According to ML-DD-RSH-CAM, Mg₂P₂O₇ (P1̄, #2) has a predicted E_gap of 10.05 eV. According to an ML model of an optimally tuned hybrid with spin-orbit coupling, AgZnAlS₃ (Cm, #8) has a predicted E_gap of 3.18 eV. According to ML-GW (G0W0 from r2SCAN), K₂NaTlAs₂ (Ibam, #72) has a predicted E_gap of 1.10 eV. According to ML-DFT-HSE06, Zn₄Ga₂CuAgSe₈ (P1̄, #2) has a predicted E_gap of 1.59 eV. According to ML-G0W0 with spin-orbit coupling, C₁₁H₁₄N₃O₅P (P1̄, #2) has a predicted E_gap of 5.05 eV. At the ML-DFT-HSE06 level, Sr4LiNb2ReO12 (I-4) shows a predicted E_gap of 1.15 eV. According to ML-DFT-HSE06, K2Cu2PuS4 (C2/m) has a predicted E_gap of 0.82 eV. According to ML-DFT-HSE06, CuP₆S₁₅ (I4/mcm, #140) has a predicted E_gap of 1.20 eV.